We used a machine-learned model to estimate what the named method would give for every value below; these are not calculations or measurements. Some random noise has been added.

As for YSi on SiGe(001) with the N interstitial at the interface (remark: an idealized interface), the energy of segregation (dopant at the optimal interface site minus dopant in the semiconductor) with surrogate r2SCAN comes out at -2.92 eV.
Our surrogate r2SCAN estimate of the best-site segregation energy for a substitutional Zn atom at the interface of Ti2Pd on Ge(111) (remark: an idealized interface) is -1.2 eV.
Surrogate r2SCAN puts the solute segregation energy (energy with the dopant at its preferred interface site less that with it in the semiconductor) for one B atom in an interstitial position at an interface site in the V3Si (A15)/Si(110) stack (remark: an idealized interface) at about -4.2 eV.
Checked the surrogate r2SCAN interfacial segregation energy for the In-on-Si substitution at an interface site in the Ru2Si/SiGe(110) stack (remark: an idealized interface) and got about -1.1 eV.
With exchange and correlation described by surrogate r2SCAN, the segregation energy per atom (most stable interface position minus a position inside the semiconductor) for Mo3Ge on Si(111) with interstitial C at the interface (remark: an idealized interface) is -1.8 eV.
